Machine-learning estimates, not calculations

1. P-6m2 MoP(0001) on R-3c IrF3(0001): ML-estimated r²SCAN+rVV10 (remark: this method failed a lab check: work of separation) work of separation 4.1 J/m²
2. Fm-3m NiSi2 (111) on top of Fm-3m Na2S (111): ML-estimated r²SCAN+rVV10 (remark: this method failed a lab check: work of separation) work of separation 0.4 J/m²
3. P63/mcm Hf5Ge3 (10-10) on top of P63/mmc V2GaC (0001): ML-estimated r²SCAN+rVV10 work of separation 4.6 J/m²
4. P4/mmm MnIr (110) on top of P63mc BeO (10-10): ML-estimated r²SCAN+rVV10 (remark: this method failed a lab check: work of separation) work of separation 1.4 J/m²
5. Fm-3m Pt (100) on top of Pnma LaInO3 (001): ML-estimated r²SCAN+rVV10 (remark: this method failed a lab check: work of separation) work of separation 2 J/m²
6. Cmcm HfGe2(001) on Pnma LaGaO3(001): ML-estimated r²SCAN+rVV10 (remark: this method failed a lab check: work of separation) work of separation 1.3 J/m²
7. Pnma ZrPtGe(001) on F-43m BeTe(100): ML-estimated r²SCAN+rVV10 (remark: this method failed a lab check: work of separation) work of separation 1.6 J/m²
8. I4/mcm Hf2Si (001) on top of F-43m GaN (100): ML-estimated r²SCAN+rVV10 (remark: this method failed a lab check: work of separation) work of separation 5.6 J/m²
9. Ta(110) on NbSi2(11−21) (C40 structure): ML-estimated r²SCAN+rVV10 (remark: this method has passed no lab check, and failed one on pairs that react) work of separation 4.4 J/m²
10. Pm-3m YbHg (100) on top of Pm-3m KTaO3 (100): ML-estimated r²SCAN+rVV10 (remark: this method failed a lab check: work of separation) work of separation 1 J/m²
11. Fm-3m Cu (100) on top of Pa-3 MgTe2 (100): ML-estimated r²SCAN+rVV10 (remark: this method failed a lab check: work of separation) work of separation 1.2 J/m²
12. P63/mmc Os (0001) on top of P6/mmm NbAu2 (10-11): ML-estimated r²SCAN+rVV10 work of separation 4.3 J/m²
13. I4/mcm CoSn2 (101) on top of C2/c LaNbO4 (110): ML-estimated r²SCAN+rVV10 (remark: this method failed a lab check: work of separation) work of separation 0.6 J/m²
14. Cc Cu2SnS3 (010) on top of P-43m Cu3VSe4 (110): ML-estimated r²SCAN+rVV10 work of separation 0.9 J/m²
15. Pnma LaAsTe(101) on P63/mmc LaSeF(10-10): ML-estimated r²SCAN+rVV10 work of separation 0.6 J/m²
16. CuZn (110) coating on B-ended AlB2 (0001): ML-estimated r²SCAN+rVV10 (remark: this method has passed no lab check, and failed one on pairs that react) work of separation 2.8 J/m²
17. P63/mmc SrIn2P2 (0001) on top of P63/mmc YSF (0001): ML-estimated r²SCAN+rVV10 work of separation 0.8 J/m²
18. F-43m LiAlSi (110) on top of Fm-3m Mg2Sn (110): ML-estimated r²SCAN+rVV10 work of separation 1 J/m²
19. Pmmn TaNi3 (010) on top of Fm-3m TbTe (100): ML-estimated r²SCAN+rVV10 work of separation 2.9 J/m²
20. Fm-3m Au (111) on top of Cmc21 Rb2Se3 (110): ML-estimated r²SCAN+rVV10 (remark: this method failed a lab check: work of separation) work of separation 0.7 J/m²
21. Mg (0001) coating on YVO4 (110): ML-estimated r²SCAN+rVV10 (remark: this method failed a lab check: a work of adhesion's change between two substrates) work of separation 0.8 J/m²
22. R-3m LiPb (01-12) on top of Pnma TiSi (001): ML-estimated r²SCAN+rVV10 work of separation 1.4 J/m²
23. Pm-3m YMg (110) on top of R-3 Y6WO12 (10-11): ML-estimated r²SCAN+rVV10 (remark: this method failed a lab check: work of separation) work of separation 2.1 J/m²
24. Cmcm CrB (010) on top of Fm-3m YH2 (110): ML-estimated r²SCAN+rVV10 work of separation 2.3 J/m²
25. P63/mmc Ti3AlC2 (0001) on top of Pm-3m NdZn (111): ML-estimated r²SCAN+rVV10 work of separation 3.2 J/m²
26. P4/nmm BiOBr (001) on top of Cmc21 Ca3Ti2O7 (100): ML-estimated r²SCAN+rVV10 work of separation 0.4 J/m²
27. Fm-3m Na2S(110) on F-43m SiGe(110): ML-estimated r²SCAN+rVV10 work of separation 0.9 J/m²
28. P6/mmm LaGa2 (10-11) on top of P-3m1 La2O3 (0001): ML-estimated r²SCAN+rVV10 (remark: this method failed a lab check: work of separation) work of separation 0.9 J/m²
29. F-43m InP(111)A on Fm-3m Mg2Sn(111): ML-estimated r²SCAN+rVV10 work of separation 1.1 J/m²
30. Pm-3m Ni3Si (110) on top of I23 Bi12GeO20 (110): ML-estimated r²SCAN+rVV10 (remark: this method failed a lab check: work of separation) work of separation 1.8 J/m²
31. Fm-3m Ni (100) on top of Pnma TaVO5 (100): ML-estimated r²SCAN+rVV10 (remark: this method failed a lab check: work of separation) work of separation 0.8 J/m²
32. Pm-3m HfIr3 (111) on top of R-3m Y2C (0001): ML-estimated r²SCAN+rVV10 work of separation 3.7 J/m²